Output of a DFT surrogate

- Sr2GaIn3 (Pmmm): ML-r2SCAN meta-GGA E_form -0.5 eV per atom
- trigonal Au2BPd6 (P3m1): ML-r2SCAN meta-GGA E_form -0.2 eV per atom
- cubic Cd3CuPd12 (Im-3m): ML-r2SCAN meta-GGA E_form -0.2 eV per atom
- cubic CrFeGaMg (F-43m): ML-r2SCAN meta-GGA E_form 0.1 eV per atom
- rhombohedral AlBCo (R32): ML-r2SCAN meta-GGA E_form -0.2 eV per atom
- Pt5ZnV (P4/mmm): ML-r2SCAN meta-GGA E_form -0.5 eV per atom
- tetragonal InSbSn2Zn4 (I4/mmm): ML-r2SCAN meta-GGA E_form 0.1 eV per atom
- Dy2Se3 (Fddd): ML-r2SCAN+rVV10 E_form -2.2 eV per atom
- tetragonal GaSiTe3 (I41): ML-r2SCAN+rVV10 E_form -0.2 eV per atom
- GaReN2 (P3m1): ML-r2SCAN meta-GGA E_form -0.1 eV per atom
- triclinic C30H22P2Se6 (P-1): ML-r2SCAN+rVV10 E_form 0.1 eV per atom
- cubic Ag3AlNi4 (P-43n): ML-r2SCAN meta-GGA E_form 0.0 eV per atom
- La2Rh3PtSn4 (P-4m2): ML-r2SCAN meta-GGA E_form -0.8 eV per atom
- rhombohedral Al2N10 (R-3m): ML-r2SCANh E_form 0.0 eV per atom
- tetragonal Al2H3N (I-42d): ML-r2SCAN meta-GGA E_form -0.6 eV per atom
- tetragonal BiRh2YZn (P4/nmm): ML-r2SCAN meta-GGA E_form -0.6 eV per atom